Surrogate-model predictions for possibly hypothetical materials.

[ML-DFT-r2SCAN] melt-quenched amorphous Sn0.89Si0.11O2 (remark: a learned potential made the glass): static dielectric constant ε0 = 13.6